Approximate values: calculated results with some random noise added.

Q: What is the approximate DFT-HSE06 metastable transition level ε(+3/+2) measured down from the CBM for a substitutional nitrogen impurity at the oxygen site adjacent to a substitutional nitrogen impurity at the oxygen site in anatase titanium(IV) oxide (remark: a level of N_O–N_O may be missing)? A: about 1.40 eV.
Entry for Ca on Hf's site next to Y on Hf's site in monoclinic HfO2 (P21/c): approximate DFT-HSE06 metastable transition level ε(-2/-3) measured down from the CBM = about 4.48 eV.
Property: metastable transition level ε(+4/+3) measured down from the CBM; system: an oxygen divacancy in zinc monoxide (remark: v_O–v_O(+4) may not be converged); approximate DFT-HSE06 value: 1.6 eV.
When a substitutional arsenic impurity at the nitrogen site adjacent to the fluorine interstitial in gallium mononitride (remark: the host may rearrange around As_N–F_i(+1); As_N–F_i can rearrange into a lower defect) is treated with approximate DFT-HSE06, the metastable transition level ε(+2/+1) measured down from the CBM is about 2.76 eV.
Density functional theory with approximate DFT-HSE06 puts the metastable transition level ε(-1/-2) measured down from the CBM for a substitutional yttrium impurity at the zirconium site adjacent to a substitutional yttrium impurity at the zirconium site in ordered Hf0.5Zr0.5O2 (Pc, an ordered alloy) at 5.32 eV.
Result for La on Zr's site next to P on Si's site in ZrSiO4 (I41/amd), approximate DFT-HSE06 level, metastable transition level ε(0/-1) measured down from the CBM: 0.03 eV.
If approximate DFT-HSE06 is used for a substitutional boron impurity at the magnesium site adjacent to the hydrogen interstitial in magnesium monoxide, the resulting metastable transition level ε(+1/0) measured down from the CBM is about 4.51 eV.
If approximate DFT-HSE06 is used for a substitutional carbon impurity at the oxygen site adjacent to a substitutional nitrogen impurity at the oxygen site in bixbyite diindium trioxide, the resulting metastable transition level ε(+4/+3) measured down from the CBM is about 0.7 eV.
Within the approximate DFT-HSE06 approximation, the metastable transition level ε(+2/+1) measured down from the CBM for a substitutional aluminum impurity at the gallium site adjacent to a native gallium interstitial in β-gallium sesquioxide (C2/m) takes the value 0.65 eV.
Within the approximate DFT-HSE06 approximation, the metastable transition level ε(+2/+1) measured down from the CBM for a substitutional indium impurity at the zinc site adjacent to the hydrogen interstitial in zinc monoselenide takes the value about 1.10 eV.
The metastable transition level ε(+3/+2) measured down from the CBM for a selenium divacancy in zinc monoselenide, according to approximate DFT-HSE06, is 2.6 eV.
For F on O's site next to Si on La's site in hexagonal La2O3 (P-3m1), approximate DFT-HSE06 gives the metastable transition level ε(-3/-4) measured down from the CBM as about 0.40 eV.
According to approximate DFT-HSE06, the metastable transition level ε(0/-1) measured down from the CBM for a substitutional chlorine impurity at the oxygen site adjacent to a substitutional lanthanum impurity at the aluminum site in alpha-aluminum(III) oxide (R-3c) (remark: Cl_O–La_Al(-1) has rearranged away from the named sites; the host may rearrange around Cl_O–La_Al(-1)) equals 0.4 eV.
Density functional theory with approximate DFT-HSE06 puts the metastable transition level ε(0/-1) measured down from the CBM for a substitutional gallium impurity at the aluminum site adjacent to the hydrogen interstitial in aluminium nitride at 3.5 eV.
Within the approximate DFT-HSE06 approximation, the metastable transition level ε(+2/+1) measured down from the CBM for C on Al's site next to C on O's site in alpha-Al2O3 (R-3c) (remark: a level of C_Al–C_O may be missing) takes the value 5.50 eV.
For a substitutional titanium impurity at the aluminum site adjacent to the hydrogen interstitial in aluminium nitride, the approximate DFT-HSE06 metastable transition level ε(+2/+1) measured down from the CBM is about 2.77 eV.
